Surrogate-model predictions

formula  functional  remark  result
film of Nb2Se3 (10-1) [P21/m] on HgIn (01-12) [R-3m]  ML-predicted r2SCAN+rVV10  -  interface separation energy 0.64 J/m^2
film of YNiSb (110) [F-43m] on Ba2PbO4 (110) [I4/mmm]  ML-predicted r2SCAN+rVV10  -  interface separation energy 2.34 J/m^2
film of LaRh2 (111) [Fd-3m] on MoS2 (0001) [R3m]  ML-predicted r2SCAN+rVV10  this method failed a lab check: work of separation  interface separation energy 1.5 J/m^2
Li(110) on TaN(110) (rock salt structure)  ML-predicted r2SCAN+rVV10  this method has passed no lab check, and failed one on pairs that react  work of interfacial separation per unit area 2.53 J/m^2
film of LaCuO3 (01-12) [R-3c] on ZnAl2Se4 (001) [I-4]  ML-predicted r2SCAN+rVV10  this method failed a lab check: work of separation  interface separation energy 1.98 J/m^2
I4/mcm W5Si3(100) on Pm-3m HoRh(110)  ML-predicted r2SCAN+rVV10  -  interface separation energy 2.91 J/m^2
Zr-terminated SrZrO3 (101) covered by Sn (100)  ML-predicted r2SCAN+rVV10  this method failed a lab check: a work of adhesion's change between two substrates  work of interfacial separation per unit area 0.67 J/m^2
film of Ti2AlC (0001) [P63/mmc] on LaGaO3 (100) [Pnma]  ML-predicted r2SCAN+rVV10  this method failed a lab check: work of separation  interface separation energy 3.4 J/m^2
film of TaSb2 (001) [C2/m] on BN (0001) [P63/mmc]  ML-predicted r2SCAN+rVV10  this method failed a lab check: work of separation  interface separation energy 0.37 J/m^2
P-3m1 Ta2C(10-10) on P6/mmm LaCu2(0001)  ML-predicted r2SCAN+rVV10  -  interface separation energy 4 J/m^2
film of MoO2 (100) [P21/c] on VN (100) [Fm-3m]  ML-predicted r2SCAN+rVV10  -  interface separation energy 1.83 J/m^2
film of Tl (0001) [P63/mmc] on Ti8C5 (0001) [R-3m]  ML-predicted r2SCAN+rVV10  -  interface separation energy 2.43 J/m^2